{"compound": "(102)-oriented LiTaGa2 surface", "space_group": "P4/mmm", "method": "ML-r2SCAN", "work function φ [eV]": 4.1}
{"compound": "MgNbPdIr", "space_group": "F-43m", "method": "ML-r2SCAN", "ωp [eV]": 3.0}
{"compound": "Sr2SnS4 (100) (Ama2) on top of AgAlS2 (110) (I-42d)", "method": "ML-r2SCAN+rVV10 with HSE06 band edges", "barrier height for holes going from Sr2SnS4 to AgAlS2 [eV]": -0.5}
{"compound": "Mg3Ga2CuOsPt2", "space_group": "P63/mmc", "method": "ML-r2SCAN", "E_f [eV/atom]": -0.5}
{"compound": "ordered Mg0.5Cd0.5I2", "space_group": "P2/m", "method": "ML-r2SCAN", "estimated band gap [eV]": 2.8}
{"compound": "RuSiO5", "space_group": "P21", "method": "ML-r2SCAN", "bulk modulus K [GPa]": 60}
{"compound": "Ru3Ge2", "space_group": "P21/m", "method": "ML-r2SCAN+rVV10", "E_f [eV/atom]": -0.1}
{"compound": "Ca2LaGaN", "space_group": "P4/mmm", "method": "ML-r2SCAN", "estimated band gap [eV]": 0.0}
{"compound": "amorphous B0.45Ge0.22Si0.21Ga0.12O1.72", "method": "ML-r2SCAN+rVV10", "remark": "a learned potential made the glass", "E-modulus [GPa]": 41}
{"compound": "Mg4Ni5Sb4", "space_group": "R3m", "method": "ML-r2SCAN", "estimated band gap [eV]": 0.0}
{"compound": "rock salt-type ZrN (001) covered by Cu3Au (111)", "method": "ML-r2SCAN+rVV10", "remark": "this method failed a lab check", "interface separation energy [J/m2]": 2.4}
{"compound": "(110)-oriented CuFeSc4Se8 surface", "space_group": "F-43m", "system": "from the bulk band edges", "method": "ML-r2SCAN", "VBM depth below vacuum [eV]": 5.6}
{"compound": "PbIn2Se4", "space_group": "Cmme", "system": "Pb-on-In antisite (Pb_In)", "method": "ML-r2SCAN+rVV10 with HSE06 band edges", "remark": "further charges may be stable", "acceptor level (−1/0) above Ev [eV]": 0.4}
{"compound": "Fr4TlBr5", "space_group": "I4", "method": "ML-HSE06", "estimated band gap [eV]": 4.6}
{"compound": "Na2BaSi2O6", "space_group": "P21", "system": "at 300 K", "method": "ML-r2SCAN", "isotope-pure lattice thermal conductivity (LTC) [W/(m·K)]": 1.3}
{"compound": "GeSe (001) (Pnma) on top of BaF2 (111) (Fm-3m)", "method": "ML-r2SCAN+rVV10 with HSE06 band edges", "barrier height for holes going from GeSe to BaF2 [eV]": 4.4}